A fitted model's guesses for known or invented materials (not simulated directly):

When Fe3H6NaO14S2 [#5] is calculated with ML-DFT-HSE06, the electronic contribution to the dielectric constant is 3.2.
We ran ML-r2SCAN+rVV10 with HSE06 band edges on AlGaN2(010) [wurtzite (10-10)] contacted by LaPd3(110), coincidence cell 3 (remark: this method failed a lab check) and found that its n-type Schottky barrier is 2.3 eV.
When the (100) AgH4NS4W surface [#82] is calculated with ML-r2SCAN+rVV10, the specific surface energy is 0.3 J/m².
When CoO6Sr2Te [#1] is calculated with ML-r2SCAN+U and HSE06, the electronic contribution to the dielectric constant is 3.8.
We ran ML-DD-RSH-CAM on a Zr-on-Sc substitution (ZrSc) in CaO6Sc2Ti [#146] (remark: further charges may be stable) and found that its charge-state transition level (+1/0) referenced to the VBM is 4.9 eV.
When the β-Al0.75In0.5Ga0.75O3/β-AlGaO3 interface (substrate: β-In0.25Ga1.75O3(010)) is calculated with an ML model of a dielectric-dependent hybrid+SOC (remark: this method failed a lab check), the conduction band offset ΔEc (positive if lower in the first layer) is 1.0 eV.
When Y3CuSiO7 [P63] (at 300 K) is calculated with ML-DFT-r2SCAN, the isotopically pure lattice thermal conductivity is 2.8 W/(m·K).
When the (01-1) surface of Mn3PdAl4 [P1] is calculated with ML-RPBE, the E_ads(H) from RPBE is -0.3 eV.
When amorphous tin zinc germanium oxide (Sn0.84Zn0.09Ge0.07O1.91) is calculated with ML-r2SCAN with HSE06's shift (remark: a learned potential made the glass; this method failed a lab check), the predicted Eg (Tauc) is 2.2 eV.
When the interface between PtZn and ZrO2, with 7 interfacial O atoms per nm² is calculated with ML-DFT-r2SCAN (remark: a learned potential made the glass), the unrelaxed W_sep is 3.4 J/m².
When H at an interstitial site (H_i) in S3SeZr2 [#12] is calculated with ML-DD-RSH-CAM (remark: further charges may be stable), the charge-state transition level (+1/0) referenced to the VBM is 1.4 eV.
When Si0.28125Ge0.59375Sn0.125/Si0.65625Ge0.34375 on GaAs(110) is calculated with ML-HSE06+SOC (remark: this method failed a lab check), the conduction band offset ΔEc (positive if lower in the first layer) is -0.1 eV.
When Hf4Sc2Al3Zn3Ir2Au4 [P21/m] is calculated with ML-DFT-r2SCAN, the plasma energy is 2.7 eV.
We ran ML-DFT-r2SCAN on the (001) surface of Ba2SrO2F2 [I4/mmm] (from the bulk band edges) and found that its ionization potential (IP) is 3.4 eV.
When Pt6ScZn5 [#65] is calculated with ML-DFT-r2SCAN, the formation energy from the elements is -0.8 eV atom⁻¹.
We ran ML-DFT-r2SCAN on the interface between Ta3Tc and SiO2 (remark: a learned potential made the glass; this method failed a lab check) and found that its EWF is 4.0 eV.
We ran ML-r2SCAN+rVV10 on amorphous silicon aluminum boron oxide (Al/(Si+Al+B) = 0.15, B/(Si+Al+B) = 0.13) (remark: a learned potential made the glass) and found that its ΔE_form is -2.9 eV atom⁻¹.
When monolayer PtS2 on Au(100) is calculated with ML-r2SCAN+rVV10 with HSE06 band edges (remark: this method failed a lab check), the n-type Schottky barrier is 0.9 eV.
When Nb2O7Sn [#8] is calculated with ML-DFT-r2SCAN, the average linear thermal expansion coefficient at 300 K is 3 ×10⁻⁶ K⁻¹.
We ran ML-DFT-r2SCAN on Ga2O6Sr3 [#166] and found that its bulk elastic modulus is 93 GPa.
We ran ML-DFT-r2SCAN on the interface between largely disordered BeW and Al2O3 (remark: a learned potential made the glass; this method failed a lab check) and found that its EWF is 4.1 eV.
When the (010) AlInO4Zn surface [#63] (from the bulk band edges) is calculated with ML-DFT-HSE06, the ionization potential (IP) is 8.8 eV.
We ran ML-r2SCAN+rVV10 on the TiN(001)/ScB2(10−11) interface (remark: this method failed a lab check) and found that its work of interfacial separation per unit area is 1.8 J/m².
When the interface between crystalline IrMo and Al2O3 is calculated with ML-DFT-r2SCAN (remark: a learned potential made the glass; this method failed a lab check), the EWF is 4.8 eV.